Rough figures, taken from calculations and perturbed at random

compound & system & functional & remark & transition level above valence band (-2/-4) [eV] \\
\hline
monoclinic HfO2 & 1NN complex of the Ba-on-Hf substitution with Sn at a site normally held by Hf & approximate HSE06 & some electrons of Ba_Hf–Sn_Hf(-4) may be the host's own; the host may rearrange around Ba_Hf–Sn_Hf(-4) & 5.92 \\